Machine-learning estimates, not calculations

P63/mmc Be(0001) on R-3c Ga2O3(0001) | ML-predicted r²SCAN+rVV10 (remark: this method failed a lab check: work of separation) | W_sep: 1.2 J/m^2
tetragonal Ba₂Nb₅O₉(001)/tetragonal XeF₂(101) junction | ML-predicted r²SCAN+rVV10 (remark: this method failed a lab check: work of separation) | W_sep: 4 J/m^2
Re(0001) coating on TaSi₂(101̄1) (C40 structure) | ML-predicted r²SCAN+rVV10 (remark: this method has passed no lab check, and failed one on pairs that react) | W_sep: 4.2 J/m^2
C2/c Ta6S(001) on Fm-3m La(111) | ML-predicted r²SCAN+rVV10 | W_sep: 3.2 J/m^2